Formula  Symmetry  Functional  Intrinsic resistivity at 300 K [micro-ohm cm]
SrFeNiP2  P2/m, no. 10  ML-PBEsol  58
CaPt3Ga  P4mm  ML-r2SCAN  12.3
MgZn2  P31m, no. 157  ML-r2SCAN  12.0
TmMgFe35Ni21  P-3m1, no. 164  ML-PBEsol  10.1
Mn6Te22PdRuPt3  P3m1, no. 156  ML-r2SCAN  117
Nb5Ga3CoAgSn  P-3m1, no. 164  ML-r2SCAN  72
Ti4ZrN5  I4/m  ML-r2SCAN  21.9
Zr3Sc3Cu3Sn9Pb  Pmmm, no. 47  ML-PBEsol + SOC  29.9
Ti2Co5SiMo10N8  F222, no. 22  ML-r2SCAN  92
Zr6AuBi  P4/nbm, no. 125  ML-PBEsol + SOC  67
neptunium sesquicarbide  I-43d, no. 220  ML-r2SCAN  166
Y2InC  P63/mmc, no. 194  ML-r2SCAN  52